Predictions of a model fitted to DFT.

When tetragonal MoO2(101)/cubic MgAl2O4(110) is calculated with ML-r²SCAN+rVV10 (remark: this method failed a lab check), the interfacial work of separation is 1.88 J/m^2.
We ran ML-r²SCAN+rVV10 on orthorhombic LaLuO3(001)/rhombohedral Ba2NF(10-14) (remark: this method failed a lab check) and found that its interfacial work of separation is 1.05 J/m^2.
We ran ML-r²SCAN+rVV10 on I-4 ZnIn2Se4(100) on Pmmm KAuO2(010) (remark: this method failed a lab check) and found that its interfacial work of separation is 0.19 J/m^2.
When orthorhombic Na3AgO2(001)/hexagonal ZnS(10-10) [4H polytype] is calculated with ML-r²SCAN+rVV10 (remark: this method failed a lab check), the interfacial work of separation is 0.94 J/m^2.
We ran ML-r²SCAN+rVV10 on P3121 Te(10-10) on P4/mmm FePt(101) (remark: this method failed a lab check) and found that its interfacial work of separation is 1.71 J/m^2.
We ran ML-r²SCAN+rVV10 on tetragonal NbAs(101)/orthorhombic BiTaO4(100) (remark: this method failed a lab check) and found that its interfacial work of separation is 1.85 J/m^2.
We ran ML-r²SCAN+rVV10 on hexagonal VP(10-10)/orthorhombic Ba3P4(010) (remark: this method failed a lab check) and found that its interfacial work of separation is 0.99 J/m^2.
When trigonal PtSe2(0001)/cubic TiN(100) is calculated with ML-r²SCAN+rVV10 (remark: this method failed a lab check), the interfacial work of separation is 0.94 J/m^2.
We ran ML-r²SCAN+rVV10 on orthorhombic Ru4Si3(001)/HfO2(010) [Pbca] (remark: this method failed a lab check) and found that its interfacial work of separation is 1.86 J/m^2.
We ran ML-r²SCAN+rVV10 on Fm-3m MgO(100) on P42/mnm FeF2(001) (remark: this method failed a lab check) and found that its interfacial work of separation is 1.46 J/m^2.
We ran ML-r²SCAN+rVV10 on hexagonal Ho(10-10)/tetragonal SrWO4(001) (remark: this method failed a lab check) and found that its interfacial work of separation is 1.78 J/m^2.
We ran ML-r²SCAN+rVV10 on cubic BAs(110)/cubic V3Ge(110) (remark: this method failed a lab check) and found that its interfacial work of separation is 4.05 J/m^2.
We ran ML-r²SCAN+rVV10 on P42/mbc SeO2(100) on P-3m1 HfS2(0001) (remark: this method failed a lab check) and found that its interfacial work of separation is 0.18 J/m^2.
We ran ML-r²SCAN+rVV10 on monoclinic Zn2V2O7(021)/cubic Si(110), lattice match 2 (remark: this method failed a lab check) and found that its interfacial work of separation is 1.89 J/m^2.
We ran ML-r²SCAN+rVV10 on Pm-3m SmRh(110) on Pnma Ca3SiO(100) (remark: this method failed a lab check) and found that its interfacial work of separation is 1.29 J/m^2.
We ran ML-r²SCAN+rVV10 on monoclinic Cu2GeSe3(010)/monoclinic As2Te3(001) (remark: this method failed a lab check) and found that its interfacial work of separation is 0.37 J/m^2.
We ran ML-r²SCAN+rVV10 on P63mc CdS(10-10) on P-3m1 La2O3(0001) (remark: this method failed a lab check) and found that its interfacial work of separation is 0.68 J/m^2.
We ran ML-r²SCAN+rVV10 on hexagonal LaZn5(10-10)/cubic Fe3Al(111) (remark: this method failed a lab check) and found that its interfacial work of separation is 3.57 J/m^2.
When hexagonal Ti2AlC(0001)/orthorhombic RuGa2(001) is calculated with ML-r²SCAN+rVV10 (remark: this method failed a lab check), the interfacial work of separation is 4.45 J/m^2.
When tetragonal Sr2ZnN2(001)/tetragonal Sr2TiO4(001) is calculated with ML-r²SCAN+rVV10 (remark: this method failed a lab check), the interfacial work of separation is 1.25 J/m^2.
When rhombohedral MgB9N(0001)/tetragonal CuInSe2(110) is calculated with ML-r²SCAN+rVV10 (remark: this method failed a lab check), the interfacial work of separation is 1.44 J/m^2.
We ran ML-r²SCAN+rVV10 on tetragonal CaZnF4(112)/cubic AlP(110) (remark: this method failed a lab check) and found that its interfacial work of separation is 1.54 J/m^2.
When P42/mnm RuO2(110) on Pm-3m BaZrO3(100) is calculated with ML-r²SCAN+rVV10 (remark: this method failed a lab check), the interfacial work of separation is 1.48 J/m^2.
When monoclinic MgMoO4(010)/orthorhombic InPO4(112) is calculated with ML-r²SCAN+rVV10 (remark: this method failed a lab check), the interfacial work of separation is 0.83 J/m^2.
We ran ML-r²SCAN+rVV10 on tetragonal Sn(100)/tetragonal CaZnF4(101) (remark: this method failed a lab check) and found that its interfacial work of separation is 0.51 J/m^2.
When cubic SrF2(111)/orthorhombic Ag3PS4(100) is calculated with ML-r²SCAN+rVV10 (remark: this method failed a lab check), the interfacial work of separation is 0.35 J/m^2.
When cubic Ar(100)/cubic TiC(100) is calculated with ML-r²SCAN+rVV10 (remark: this method failed a lab check), the interfacial work of separation is 0.19 J/m^2.
We ran ML-r²SCAN+rVV10 on rhombohedral Sb2Te3(0001)/trigonal Ge2As2Te5(0001) (remark: this method failed a lab check) and found that its interfacial work of separation is 0.33 J/m^2.
When P63/mmc MoTe2(0001) on Fd-3m ZnGa2O4(111) is calculated with ML-r²SCAN+rVV10 (remark: this method failed a lab check), the interfacial work of separation is 0.85 J/m^2.
We ran ML-r²SCAN+rVV10 on rhombohedral RbNdO2(0001)/trigonal Mg3Nb6O11(0001) (remark: this method failed a lab check) and found that its interfacial work of separation is 0.66 J/m^2.
When hexagonal Ti3Al(0001)/tetragonal BaO2(001) is calculated with ML-r²SCAN+rVV10 (remark: this method failed a lab check), the interfacial work of separation is 6.50 J/m^2.
We ran ML-r²SCAN+rVV10 on trigonal AgScSe2(10-12)/rhombohedral KPrS2(0001) (remark: this method failed a lab check) and found that its interfacial work of separation is 0.28 J/m^2.